Properties predicted by machine learning for materials that may not exist

According to ML-HSE06 with spin–orbit coupling, an InGaAs (In content 62.5%)/InAlAs (In content 37.5%) heterostructure (substrate: In0.625Al0.375As(001)) (remark: this method failed a lab check) has a barrier height for holes going from In0.625Ga0.375As to In0.375Al0.625As of 0.26 eV.
At the ML-r2SCAN+rVV10 level, Sr2InGaSe5 in Cmc21 shows a valence-band hole effective mass of 1.25 m0.